Surrogate-model predictions

## F-43m BP(111)A on R-3m CdCl2(0001)
ML-estimated r2SCAN+rVV10 results
work of separation: 0.82 J/m2

## Cu(111) covered by Ca(110)
ML-estimated r2SCAN+rVV10 results
work of separation: 2.05 J/m2

## Ag(110) covered by hexagonal Co(0001)
ML-estimated r2SCAN+rVV10 results
work of separation: 2.38 J/m2

## LiPd(10$\bar{1}$1) covered by Lu(10$\bar{1}$1)
ML-estimated r2SCAN+rVV10 results
work of separation: 2.72 J/m2

## P63/mmc ScTe(10-10) on Pnma MoGe2(100)
ML-estimated r2SCAN+rVV10 results
work of separation: 1.06 J/m2

## F-43m LiZnN(110) on Fm-3m LuN(100)
ML-estimated r2SCAN+rVV10 results
work of separation: 1.99 J/m2

## Ag(111) covered by ZrTe(11$\bar{2}$0)
ML-estimated r2SCAN+rVV10 results
work of separation: 1.45 J/m2

## ZnSe(110) covered by MgAs$_{4}$(100)
ML-estimated r2SCAN+rVV10 results
work of separation: 0.54 J/m2

## CuGaSe$_{2}$(110) covered by Cu$_{2}$S(100)
ML-estimated r2SCAN+rVV10 results
work of separation: 0.55 J/m2

## Cmcm Y3Ge4(001) on Pm-3n Nb3Ge(100)
ML-estimated r2SCAN+rVV10 results
work of separation: 2.94 J/m2

## Tm$_{2}$O$_{3}$(110) covered by ScB$_{12}$(110)
ML-estimated r2SCAN+rVV10 results
remark: this method failed a lab check: work of separation
work of separation: 2.92 J/m2

## Pm-3n V3Sn(111) on Fm-3m SrO(100)
ML-estimated r2SCAN+rVV10 results
remark: this method failed a lab check: work of separation
work of separation: 1.68 J/m2

## Mg$_{3}$Nb$_{6}$O$_{11}$(11$\bar{2}$0) covered by Nb$_{3}$Au(110)
ML-estimated r2SCAN+rVV10 results
remark: this method failed a lab check: work of separation
work of separation: 3.07 J/m2

## Fd-3m Ti2C(100) on P4/mmm Ba2Nb5O9(001)
ML-estimated r2SCAN+rVV10 results
work of separation: 3.39 J/m2

## Ag$_{2}$SiO$_{3}$(001) covered by RbCl(100)
ML-estimated r2SCAN+rVV10 results
work of separation: 0.57 J/m2

## LaRh(010) covered by TaB(010)
ML-estimated r2SCAN+rVV10 results
work of separation: 3.13 J/m2

## BaMgF$_{4}$(010) covered by SrMg(100)
ML-estimated r2SCAN+rVV10 results
remark: this method failed a lab check: work of separation
work of separation: 0.62 J/m2

## HfGeO$_{4}$(112) covered by TaTe$_{4}$(100)
ML-estimated r2SCAN+rVV10 results
remark: this method failed a lab check: work of separation
work of separation: 0.48 J/m2

## Pm-3m PrHg(110) on P63/mmc Ta4AlC3(0001)
ML-estimated r2SCAN+rVV10 results
work of separation: 2.78 J/m2

## corundum-type Ga$_{2}$O$_{3}$(0001) covered by Re(0001)
ML-estimated r2SCAN+rVV10 results
remark: this method failed a lab check: a work of adhesion's change between two substrates
work of separation: 1.44 J/m2

## TiO(001) covered by tetragonal MoO$_{2}$(101)
ML-estimated r2SCAN+rVV10 results
work of separation: 2.82 J/m2

## Ta-terminated tungsten carbide-type TaN(10$\bar{1}$2) covered by Pd(001)
ML-estimated r2SCAN+rVV10 results
remark: this method has passed no lab check, and failed one on pairs that react
work of separation: 4.96 J/m2

## B-terminated TiB$_{2}$(0001) covered by Ca(111)
ML-estimated r2SCAN+rVV10 results
remark: this method has passed no lab check, and failed one on pairs that react
work of separation: 3.71 J/m2

## NbB$_{2}$(10$\bar{1}$1) covered by Nb$_{3}$Sn(110)
ML-estimated r2SCAN+rVV10 results
work of separation: 4.38 J/m2

## TaO$_{2}$(101) covered by YPt$_{3}$(111)
ML-estimated r2SCAN+rVV10 results
work of separation: 2.95 J/m2

## Im-3m Na(110) on Cmcm TiSi2(001)
ML-estimated r2SCAN+rVV10 results
work of separation: 1.06 J/m2

## TiAl(101) covered by LaZn$_{5}$(11$\bar{2}$1)
ML-estimated r2SCAN+rVV10 results
work of separation: 2.72 J/m2

## LaRhO$_{3}$(100) covered by Rh$_{2}$P(110)
ML-estimated r2SCAN+rVV10 results
remark: this method failed a lab check: work of separation
work of separation: 2.14 J/m2

## Fd-3m YRh2(110) on P42/nmc ZrO2(100)
ML-estimated r2SCAN+rVV10 results
remark: this method failed a lab check: work of separation
work of separation: 1.98 J/m2

## BP(110) covered by Li$_{3}$Sb(110)
ML-estimated r2SCAN+rVV10 results
work of separation: 1.11 J/m2

## Fd-3m YRh2(111) on P4/nmm TmOI(001)
ML-estimated r2SCAN+rVV10 results
remark: this method failed a lab check: work of separation
work of separation: 1.05 J/m2

## Zr-terminated CaZrO$_{3}$(010) covered by Ir(001)
ML-estimated r2SCAN+rVV10 results
remark: this method failed a lab check: a work of adhesion's change between two substrates
work of separation: 1.84 J/m2